Values estimated by a neural network for real and hypothetical materials (not first-principles results):

bilayer FeAl2S4 by ML-r2SCAN+rVV10 (remark: this method failed a lab check) => work of separation 0.265 J/m²
bilayer PdSO3 by ML-r2SCAN+rVV10 (remark: this method failed a lab check) => work of separation 0.309 J/m²
bilayer WAg2Se4 by ML-r2SCAN+rVV10 (remark: this method failed a lab check) => work of separation 0.280 J/m²
bilayer Ta2CS2 by ML-r2SCAN+rVV10 (remark: this method failed a lab check) => work of separation 0.385 J/m²
bilayer MoPt2 by ML-r2SCAN+rVV10 (remark: this method failed a lab check) => work of separation 0.434 J/m²
bilayer TaSe3 by ML-r2SCAN+rVV10 (remark: this method failed a lab check) => work of separation 0.381 J/m²
bilayer AuYP2Se6 by ML-r2SCAN+rVV10 (remark: this method failed a lab check) => work of separation 0.259 J/m²
bilayer Ta2MoS6 by ML-r2SCAN+rVV10 (remark: this method failed a lab check) => work of separation 0.368 J/m²
bilayer PdSAu2 by ML-r2SCAN+rVV10 (remark: this method failed a lab check) => work of separation 0.479 J/m²
bilayer TaSe2Te2 by ML-r2SCAN+rVV10 (remark: this method failed a lab check) => work of separation 0.308 J/m²
bilayer CdPb2O2Cl2 by ML-r2SCAN+rVV10 (remark: this method failed a lab check) => work of separation 0.358 J/m²
bilayer VRhTe4 by ML-r2SCAN+rVV10 (remark: this method failed a lab check) => work of separation 0.417 J/m²
bilayer La2PI2 by ML-r2SCAN+rVV10 (remark: this method failed a lab check) => work of separation 0.207 J/m²
bilayer FeI3 by ML-r2SCAN+rVV10 (remark: this method failed a lab check) => work of separation 0.215 J/m²
bilayer ScOBr by ML-r2SCAN+rVV10 (remark: this method failed a lab check) => work of separation 0.213 J/m²
bilayer SiH4 by ML-r2SCAN+rVV10 (remark: this method failed a lab check) => work of separation 0.143 J/m²
bilayer ThMn2Te3 by ML-r2SCAN+rVV10 (remark: this method failed a lab check) => work of separation 0.351 J/m²
bilayer As2SO6 by ML-r2SCAN+rVV10 (remark: this method failed a lab check) => work of separation 0.315 J/m²
bilayer Ta2Te6I by ML-r2SCAN+rVV10 (remark: this method failed a lab check) => work of separation 0.319 J/m²
bilayer Si(ClH)2 by ML-r2SCAN+rVV10 (remark: this method failed a lab check) => work of separation 0.135 J/m²
bilayer Ca(OH)2 by ML-r2SCAN+rVV10 (remark: this method failed a lab check) => work of separation 0.461 J/m²
bilayer TaFeTe4 by ML-r2SCAN+rVV10 (remark: this method failed a lab check) => work of separation 0.360 J/m²
bilayer HgAsSe3 by ML-r2SCAN+rVV10 (remark: this method failed a lab check) => work of separation 0.293 J/m²
bilayer GeTe2 by ML-r2SCAN+rVV10 (remark: this method failed a lab check) => work of separation 0.334 J/m²
bilayer Re3Se4Cl by ML-r2SCAN+rVV10 (remark: this method failed a lab check) => work of separation 0.339 J/m²
bilayer Ga2Ge(ClH)6 by ML-r2SCAN+rVV10 (remark: this method failed a lab check) => work of separation 0.195 J/m²
bilayer CoF2 by ML-r2SCAN+rVV10 (remark: this method failed a lab check) => work of separation 0.347 J/m²
bilayer ZrTeSe by ML-r2SCAN+rVV10 (remark: this method failed a lab check) => work of separation 0.295 J/m²
bilayer Bi3Te4 by ML-r2SCAN+rVV10 (remark: this method failed a lab check) => work of separation 0.332 J/m²
bilayer Bi2SO6 by ML-r2SCAN+rVV10 (remark: this method failed a lab check) => work of separation 0.433 J/m²
bilayer Nb4Co2PdTe12 by ML-r2SCAN+rVV10 (remark: this method failed a lab check) => work of separation 0.361 J/m²